Estimated by a model fitted to DFT

crystal	method	remark	work of separation W_sep [J/m^2]
CsCl(100)/Te(10-10)	ML-predicted r2SCAN+rVV10	-	0.22
ZrH₂(101)/Ca₃WO₆(001)	ML-predicted r2SCAN+rVV10	this method failed a lab check: work of separation	1.56
SrSn(001)/Cu(100)	ML-predicted r2SCAN+rVV10	-	1.75
Pm-3m NdZn(110) on I-42d AgAlS2(101)	ML-predicted r2SCAN+rVV10	this method failed a lab check: work of separation	1.78
Hf₅Al₃N(10-10)/Mo₂B(001)	ML-predicted r2SCAN+rVV10	-	4.4
YH₂(111)/Mo₃Ga(111)	ML-predicted r2SCAN+rVV10	-	2.61
V₂O₅(001)/Sb₂TeSe₂(0001)	ML-predicted r2SCAN+rVV10	-	0.32
VRh₃(100)/FeGa₃(001)	ML-predicted r2SCAN+rVV10	this method failed a lab check: work of separation	3.96
Pnma SrSnO3(001) on P21/c Ca3WO6(010)	ML-predicted r2SCAN+rVV10	-	2.75
WC(10-10)/Al₄CO₄(010)	ML-predicted r2SCAN+rVV10	this method failed a lab check: work of separation	1.48
B(11-20)/HfS₃(001)	ML-predicted r2SCAN+rVV10	-	1.73
Nb₅N₆(10-10)/Rh(100)	ML-predicted r2SCAN+rVV10	-	4.67
P63/mmc Tb(10-11) on P4/mmm TaRu(101)	ML-predicted r2SCAN+rVV10	-	3.25
RbBr(100)/Ca₄Sb₂O(001)	ML-predicted r2SCAN+rVV10	-	0.56
Pd₃S(001)/rock-salt NbN(100)	ML-predicted r2SCAN+rVV10	-	1.87
V₂AlC(0001)/ThSe(100)	ML-predicted r2SCAN+rVV10	-	2.5
TbAs(100)/NiSi(011)	ML-predicted r2SCAN+rVV10	-	1.66
Ta₅N₆(0001)/OsP₂(010)	ML-predicted r2SCAN+rVV10	this method failed a lab check: work of separation	2.91
BaMg₂As₂(10-11)/CaMg₂N₂(10-11)	ML-predicted r2SCAN+rVV10	-	0.93
Nb₃B₄(001)/SrCaGe(100)	ML-predicted r2SCAN+rVV10	this method failed a lab check: work of separation	1.28
Ni(110)/Zn₂SnO₄(100) [spinel (110)]	ML-predicted r2SCAN+rVV10	this method failed a lab check: work of separation	2.03
PtSn(10-10)/K₂SiF₆(110)	ML-predicted r2SCAN+rVV10	this method failed a lab check: work of separation	0.31
FeNi(001)/YMg(100)	ML-predicted r2SCAN+rVV10	-	2.77
HfSi(001)/BaAu₂O₄(112)	ML-predicted r2SCAN+rVV10	this method failed a lab check: work of separation	4.39